Surrogate-model predictions

4H-SiC, Si-site Ta next to Si-site Sn (Ta_Si–Sn_Si) by ML-predicted HSE -> association energy for Sn_Si⁰ + Ta_Si⁰ -> (Sn_Si-Ta_Si)⁰ (> 0 is attractive) 0.05 eV